| crystal | symmetry | functional | vibrational free energy (298 K) [meV/atom] |
|---|---|---|---|
| Al8As7P | F-43m | ML-r2SCAN+rVV10 | 9 |